Rough figures, taken from calculations and perturbed at random

approximate HSE06 run on zinc blende InP, H in an interstitial position complexed with a Sn-for-In substitution (H_i–Sn_In) finished: complex binding energy for Sn_In⁺ + H_i⁺ ⇌ (Sn_In-H_i)²⁺ (positive = bound) = -0.23 eV
approximate HSE06 run on monoclinic HfO2 (P21/c), S on O's site next to Sn on Hf's site (remark: a level of S_O–Sn_Hf may be missing) finished: complex binding energy for S_O⁰ + Sn_Hf⁰ ⇌ (S_O-Sn_Hf)⁰ (positive = bound) = 0.56 eV
approximate HSE06 run on tetragonal TiSrO3, vacant O site complexed with a vacant O site (Va_O–Va_O) (remark: sensitive to the host's soft mode; the perfect host can distort, which the reference lacks; v_O–v_O(+4) may not be converged) finished: complex binding energy for neutral pair from neutral constituents (positive = bound) = -0.03 eV
approximate HSE06 run on sapphire (Al2O3), Ca-for-Al substitution complexed with a C-for-O substitution (Ca_Al–C_O) finished: complex binding energy for C_O²⁺ + Ca_Al⁻ ⇌ (C_O-Ca_Al)⁺ (positive = bound) = 1.81 eV